Machine-learning estimates, not calculations

Formula & Symmetry & Case & Functional & Result \\
\hline
CuAu-type InGaAs2 & - & V_Ga-K_i complex, an ordered alloy & estimated HSE06 & Fermi-level-dependent binding energy at mid-gap 1.17 eV \\
zinc-blende ZnS & F-43m & Br_S substitutional defect directly beside one Al atom in place of a host Zn atom & ML-predicted HSE06 & association energy for Al_Zn(+1) + Br_S(-1) → Al_Zn–Br_S(0) 0.81 eV \\
wurtzite AlN & - & C in place of one N atom paired with a Re atom occupying an Al site & ML-HSE06 & complex binding energy with E_F at mid-gap 1.66 eV \\
α-quartz SiO2 & - & nearest-neighbor pair of substitutional tin on the silicon sublattice and iodine at an oxygen site & surrogate HSE06 & binding energy of the complex formed via I_O(+1) + Sn_Si(0) → I_O–Sn_Si(+1) 0.56 eV \\
HfZrO4 & Pc & nearest-neighbour configuration of a single In atom replacing Zr and substitutional Si on the Zr site, an ordered alloy & ML-estimated HSE06 & binding energy in the neutral charge state 0.77 eV \\
CaF2 & Fm-3m & Zn substituting for Ca next to the F vacancy & surrogate HSE06 & binding energy of the pair in charge state -1 1.76 eV \\
α-Al2O3 & R-3c & Ge on Al's site next to Nb on Al's site & estimated HSE06 & binding energy when E_F lies at the conduction band's bottom 0.05 eV \\
β-Si3N4 & - & Ba atom occupying a Si site next to an extra, interstitial Be atom & ML-predicted HSE06 & association energy for Ba_Si(0) + Be_i(+2) → Ba_Si–Be_i(+2) 1.5 eV \\
monoclinic ZrO2 & - & interstitial Li with substitutional La on the Zr site as its nearest neighbour & ML-predicted HSE06 & binding energy (positive if they attract) (between neutral defects) 4.67 eV \\
wurtzite GaN & - & Lu_Ga-N_i complex & estimated HSE06 & binding energy for all-neutral constituents 0.4 eV \\
β-Ga2O3 & - & Zn occupying one Ga site as a nearest neighbour of a single Mn atom replacing Ga & surrogate HSE06 & stabilization energy of the pair in Mn_Ga(0) + Zn_Ga(-1) → Mn_Ga–Zn_Ga(-1) 0.14 eV \\
diamond cubic Si & - & complex of Ag at a Si site and Ge at a Si site & ML-estimated HSE06 & binding energy for E_F pinned at the conduction band's bottom 0.09 eV \\